Machine-learning estimates, not calculations

At the ML-estimated r²SCAN+rVV10 level, an orthorhombic CuTe(001)/tetragonal ZnGeP<sub>2</sub>(110) stack (remark: this method failed a lab check: work of separation) shows a work of separation of 0.28 J/m².
At the ML-estimated r²SCAN+rVV10 level, an orthorhombic YSi(001)/hexagonal SrIn<sub>2</sub>P<sub>2</sub>(0001) stack (remark: this method failed a lab check: work of separation) shows a work of separation of 1.71 J/m².
At the ML-estimated r²SCAN+rVV10 level, a hexagonal Hf<sub>5</sub>Si<sub>3</sub>(0001)/hexagonal Zr<sub>5</sub>Si<sub>3</sub>(0001) stack shows a work of separation of 4.6 J/m².
According to ML-estimated r²SCAN+rVV10, a tetragonal RbAgO(110)/orthorhombic BaGeO<sub>3</sub>(001) stack has a work of separation of 0.53 J/m².